Calculated results with some random noise added

## β-Si3N4 (P63/m, no. 176), N-site O next to N-site O
approximate HSE06 results
(0/2+) charge transition level below the CBM: 2.6 eV

## YF3 (Pnma, no. 62), migration of the Br interstitial, orthorhombic, q=-1
approximate r²SCAN results
E_m in the (1 0 0) plane: 0.79 eV

## α-quartz SiO2 (P3221), C on Si's site next to interstitial Cu
approximate HSE06 results
remark: C_Si–Cu_i can rearrange into a lower defect
E_b ((C_Si-Cu_i)^2+ from C_Si^0 + Cu_i^2+, positive if bound): 0.6 eV

## cubic CaF2, Ca-site La next to interstitial F
approximate HSE06 results
(0/+) charge transition level above the VBM: 1.1 eV

## C (Fd-3m), As on C's site next to P on C's site
approximate HSE06 results
remark: As_C–P_C(-1) has rearranged away from the named sites; the host may rearrange around As_C–P_C(-1); As_C–P_C(-2) has rearranged away from the named sites; the host may rearrange around As_C–P_C(-2)
(2−/−) charge transition level above the VBM: 5.32 eV

## HfO2 (Pca21), C on O's site next to Ta on Hf's site
approximate HSE06 results
(−/3+) charge transition level above the VBM: 3.02 eV

## rhombohedral LaAlO3 (R-3c), Hf on Al's site next to a vacancy of O
approximate HSE06 results
E_b ((Hf_Al-V_O)^3+ from Hf_Al^+ + V_O^2+, positive if bound): -1.15 eV

## 4H-SiC, C-site N next to the C vacancy
approximate HSE06 results
E_b ((N_C-V_C)^- from N_C^+ + V_C^2-, positive if bound): 1.84 eV

## MgO, magnesium divacancy
approximate HSE06 results
remark: v_Mg–v_Mg(-4) may not be converged
(4−/3−) charge transition level below the CBM: 4.13 eV

## HfSiO4 (I41/amd), F on O's site next to Ti on Hf's site
approximate HSE06 results
(3−/−) charge transition level above the VBM: 6.66 eV

## sapphire (Al2O3), O-site F next to the Al vacancy
approximate HSE06 results
(−/0) charge transition level above the VBM: 1.62 eV

## ZnO, Zn-site Na next to the Zn vacancy
approximate HSE06 results
remark: the host may rearrange around Na_Zn–v_Zn(0); a level of Na_Zn may be missing
E_b ((Na_Zn-V_Zn)^0 from Na_Zn^- + V_Zn^+, positive if bound): 1.87 eV

## TiO2 (P42/mnm), Hf migration by the vacancy mechanism, rutile, on Ti's site, paired with a vacancy of Ti, charge -4
approximate r²SCAN results
migration energy barrier along the [0 0 1] direction: 2.81 eV

## Si, B substitutional next to a Fe interstitial defect
approximate HSE06 results
E_b (neutral defects, positive if bound): 1.8 eV

## AlN, migration of the Ge interstitial, q=+4
approximate r²SCAN results
remark: In r2SCAN a form with the displaced host atom further from the guest, or the host further rearranged, lies up to 0.5 eV below the lowest compact form
E_m in the (0 0 1) plane: 2.44 eV

## GaN, Ga-site Be next to Ga-site Ge
approximate HSE06 results
E_b (E_F at the CBM, positive if bound): 0.51 eV